Surrogate-model predictions

Calculations on the Mn_Hf–N_i center in m-HfO2 with ML-estimated hybrid DFT (HSE06) (remark: shallow levels aren't counted) yield a trap level Et − Ev (+/0) of 2.06 eV.

Calculations on S migration by the vacancy mechanism in SiC [P63mc] (4H, on C's site, paired with a vacancy of C, charge +2) with estimated DFT (r2SCAN) yield a migration barrier of 4.67 eV.